ML-r2SCAN+rVV10 gives Ba$_3$CaSn$_2$Sb$_3$ (Cm) an interband part of Im ε(ω) at a photon energy of 2 eV of 10.9. ML-DFT-r2SCAN predicts that HfMgMnRu (P4mm) has a real permittivity ε′ at 633 nm of 2.8. ML-r2SCAN+rVV10 predicts that HgYPSe (R3m) has a predicted direct-gap volume deformation potential a$_V$ of -1.04 eV. ML-DFT-r2SCAN gives Cu7NiRu16O40 (C2/c) a total magnetic moment per atom of 0.033 μB per atom. ML-r2SCAN+U+rVV10 predicts that Ag$_2$FeBr$_4$ (I-42m) has a band gap pressure coefficient of 5 meV/GPa. ML-r2SCAN + spin-orbit coupling predicts that BaSnOTe (Pnma) has a linear spin-splitting coefficient of the conduction band of 0.0000 eV Å. ML-r2SCAN and r2SCAN+rVV10 gives Sn4SeS3O4 (Cmmm) a highest polar longitudinal optical phonon frequency of 662 cm⁻¹. ML-r2SCANh gives Cu$_{16}$SnB$_{15}$S$_{32}$ (P-4) a density of 4.15 g/cm^3.